Surrogate-model predictions for known or invented materials.

ML-r2SCAN run on Ge2 Li15 O19 Pa3 (space group Pmmn), temperature: 300 K finished: median phonon mean free path for heat conduction = 50 nm
ML-r2SCAN run on O4 Sc2 (space group C2/m), temperature: 300 K finished: median phonon mean free path for heat conduction = 31.9 nm
ML-r2SCAN run on Al5P3S3 (space group Pmm2), at 300 K finished: median phonon mean free path for heat conduction = 127 nm
ML-r2SCAN run on β-NaFeO2-type magnesium tin nitride, temperature: 300 K finished: median phonon mean free path for heat conduction = 339 nm
ML-r2SCAN+U run on Gd2NiO4 (space group P42/ncm), at 300 K finished: median phonon mean free path for heat conduction = 17.8 nm
ML-r2SCAN run on KTcO4 (space group I41/a), at 300 K finished: median phonon mean free path for heat conduction = 5.6 nm
ML-r2SCAN run on Li3ScAs2 (lithium scandium arsenide) (space group C2/c), temperature: 300 K finished: median phonon mean free path for heat conduction = 19.0 nm
ML-r2SCAN run on Ca4 F6 Se1 (space group P63mc), temperature: 300 K finished: median phonon mean free path for heat conduction = 8.7 nm
ML-r2SCAN run on Gd2Pt2O7 (space group Cm), at 300 K finished: median phonon mean free path for heat conduction = 116 nm
ML-r2SCAN run on PtSn7O16 (platinum tin oxide) (space group Immm), temperature: 300 K finished: median phonon mean free path for heat conduction = 96 nm
ML-r2SCAN run on SrNbVO6 (strontium niobium vanadium oxide) (space group Pnc2), temperature: 300 K finished: median phonon mean free path for heat conduction = 12.7 nm
ML-r2SCAN+rVV10 run on YInSe3 (yttrium indium selenide) (space group Pm), temperature: 300 K finished: median phonon mean free path for heat conduction = 16.0 nm
ML-r2SCAN+rVV10 run on Ba1 Po3 Sr2 (space group I4/mmm), temperature: 300 K finished: median phonon mean free path for heat conduction = 28.0 nm
ML-r2SCAN run on ZnCdSO (space group Cmmm), at 300 K finished: median phonon mean free path for heat conduction = 30.4 nm
ML-r2SCAN+U run on Ba1 Ni1 O8 P2 (space group P-3), temperature: 300 K finished: median phonon mean free path for heat conduction = 15.8 nm
ML-r2SCAN+U run on SrMnCr2O6 (strontium manganese chromium oxide) (space group R3), temperature: 300 K finished: median phonon mean free path for heat conduction = 66 nm
ML-r2SCAN run on Na3Li3Sc2F12 (space group Ia-3d), at 300 K finished: median phonon mean free path for heat conduction = 6.5 nm
ML-r2SCAN+rVV10 run on Cu2 Hg1 Se2 Si1 Te2 (space group C2), temperature: 300 K finished: median phonon mean free path for heat conduction = 67 nm
ML-r2SCAN+U run on CrWO3 (space group P21/c), at 300 K finished: median phonon mean free path for heat conduction = 60 nm
ML-r2SCAN run on Y2MoO6 (yttrium molybdenum oxide) (space group P42/mnm), temperature: 300 K finished: median phonon mean free path for heat conduction = 15.0 nm
ML-r2SCAN run on Mg2ZnScN3 (magnesium zinc scandium nitride) (space group P63/mmc), temperature: 300 K finished: median phonon mean free path for heat conduction = 36.3 nm
ML-r2SCAN+rVV10 run on BaCa2N2 (barium calcium nitride) (space group P-3m1), temperature: 300 K finished: median phonon mean free path for heat conduction = 5.4 nm
ML-r2SCAN+U+rVV10 run on Ga2 Mn1 O6 Sn2 (space group C2/m), temperature: 300 K finished: median phonon mean free path for heat conduction = 61 nm
ML-r2SCAN+U run on Ga3 Li2 O8 Sb1 (space group P-31c), temperature: 300 K finished: median phonon mean free path for heat conduction = 55 nm
ML-r2SCAN+rVV10 run on O1 Se1 Si1 (space group P21/c), temperature: 300 K finished: median phonon mean free path for heat conduction = 11.6 nm
ML-r2SCAN+U run on tetracalcium aluminoferrite (Ca2FeAlO5) (space group Pnma), temperature: 300 K finished: median phonon mean free path for heat conduction = 21.6 nm
ML-r2SCAN+U run on Mg9 Ni3 O4 S8 (space group I4/mmm), temperature: 300 K finished: median phonon mean free path for heat conduction = 22.4 nm
ML-r2SCAN run on Ca2 Cd3 P6 Sr1 Zn3 (space group P-1), temperature: 300 K finished: median phonon mean free path for heat conduction = 37 nm
ML-r2SCAN run on NiPtWO6 (nickel platinum tungsten oxide) (space group Pc), temperature: 300 K finished: median phonon mean free path for heat conduction = 81 nm
ML-r2SCAN run on Sc3V6Bi9O26 (scandium vanadium bismuth oxide) (space group Cmmm), temperature: 300 K finished: median phonon mean free path for heat conduction = 24.8 nm
ML-r2SCAN run on As2 Ba1 O6 (space group Pbam), temperature: 300 K finished: median phonon mean free path for heat conduction = 19.0 nm